{"compound": "melt-quenched amorphous CoHfB (atomic ratio Co:Hf:B = 69:20:11)", "method": "ML-r2SCAN meta-GGA", "remark": "a learned potential made the glass", "gravimetric density [g/cm^3]": 10.60}
{"compound": "Sn2GeO4", "space_group": "P-1", "method": "ML-DD-RSH-CAM", "predicted band gap [eV]": 3.06}
{"compound": "amorphous Sr71Al17Si8Ti4 oxide", "method": "ML-r2SCAN meta-GGA", "remark": "a learned potential made the glass", "formation energy per atom (ΔEf) [eV per atom]": -3.09}
{"compound": "MgGa6Al5Nb3O24", "space_group": "Cm, #8", "method": "ML-r2SCAN meta-GGA", "remark": "without LO-TO splitting", "ω_max(Γ) [cm^-1]": 850}